SrZrTaIr2 [I-4m2, #119] / ML-r²SCAN / C66 67.0 GPa
MnBiTe2Br [C2/m, #12] / ML-r2SCAN+rVV10 and PBEsol+U / infrared intensity IIR of the strongest IR-active phonon 413 km/mol
Zn3(BO3)2 [R-3c, #167], at a temperature of 300 K / ML-r2SCAN+rVV10 / tunnelling contribution as a percentage of thermal conductivity 13.7
PdICl4 [P-1] / ML-r2SCAN+rVV10 / bandgap calculated with spin–orbit coupling (SOC) 0.41 eV
YRh2Pd3 [Cmmm, #65] / ML-r²SCAN / width of the hyperbolic frequency range 0.000 eV
Pr3C2Cl5O5 [Cmcm, #63] / ML-r2SCAN+rVV10 / highest long-wavelength LO phonon frequency ωLO 1940 cm^-1
ordered BaCd0.5Zn0.5OSe [P3m1, #156] / ML-r2SCAN shifted to the HSE06 gap + spin-orbit coupling / direct contribution to the absorption coefficient at 589 nm 0.1 per μm
V3Sb4Te6Mo3Se2 [P3m1, #156], at a temperature of 300 K / ML-r2SCAN+rVV10 / heat-capacity-weighted anharmonic linewidth (% of frequency) 0.42
I4/mmm In(101) on R-3m Bi2GeTe4(0001) / ML-r2SCAN+rVV10 / interface dipole barrier -0.30 eV
Sc4Pd2ZnIn [R-3m] / ML-r²SCAN / imaginary part of the dielectric function at 633 nm 7.9
CeCdF6 [R-3, #148] / ML-r²SCAN / energy separation to the next conduction band of the same spin 0.01 eV
Ti6LaN3 [P21/m, #11] / ML-r²SCAN / bare intraband plasma frequency ħω_p 2.03 eV